## Ru3IrFeMg3La6 (R-3m)
ML-r2SCAN results
remark: without LO-TO splitting
top optical phonon: 246 cm⁻¹

## Sc6AuS4 (Cmcm)
ML-r2SCAN results
remark: without LO-TO splitting
top optical phonon: 363 cm⁻¹

## WCuCs3SeS4 (P21/m)
ML-r2SCAN results
remark: without LO-TO splitting
top optical phonon: 470 cm⁻¹

## C6H8CdN10O2 (Fdd2)
ML-r2SCAN+rVV10 results
remark: without LO-TO splitting
top optical phonon: 3340 cm⁻¹

## SiSe3 (P21/m)
ML-r2SCAN+rVV10 results
remark: without LO-TO splitting
top optical phonon: 496 cm⁻¹

## ordered TaAl0.5Ga0.5O4 (P-1)
ML-r2SCAN+U results
remark: without LO-TO splitting
top optical phonon: 883 cm⁻¹

## SrCu4TiO17P4 (P4212)
ML-r2SCAN results
remark: without LO-TO splitting
top optical phonon: 1167 cm⁻¹

## Zr2YLi7N6 (P-31m)
ML-r2SCAN results
remark: without LO-TO splitting
top optical phonon: 684 cm⁻¹

## ScSeO4H (P-1)
ML-r2SCAN results
remark: without LO-TO splitting
top optical phonon: 3667 cm⁻¹

## Na2HPO4·H2O (P-1)
ML-r2SCAN results
remark: without LO-TO splitting
top optical phonon: 3427 cm⁻¹

## Tl2RhIrS4 (R-3m)
ML-r2SCAN+rVV10 results
remark: without LO-TO splitting
top optical phonon: 362 cm⁻¹

## Au2SbF8 (C2/m)
ML-r2SCAN results
remark: without LO-TO splitting
top optical phonon: 660 cm⁻¹